Surrogate-model predictions

ML-HSE06 gives the C_O-Nb_Al complex in α-Al2O3 (R-3c) a fixed-charge binding energy (q = +8) of -3.27 eV. ML-predicted r2SCAN gives N_Si with a neighbouring V_Si, q = -1 in 3C-SiC a hopping barrier for long-range diffusion of 4.92 eV. surrogate HSE06 gives the Be_Hf-La_Hf complex in monoclinic HfO2 (P21/c) a fixed-charge binding energy for Be_Hf(0) + La_Hf(-1) → Be_Hf–La_Hf(-1) of 1.64 eV. estimated HSE06 gives a complex of an As_Si substitution and a Mn interstitial in diamond cubic Si (Fd-3m) (remark: shallow levels aren't counted) a +1/0 transition level relative to the CBM (downward) of 0.28 eV.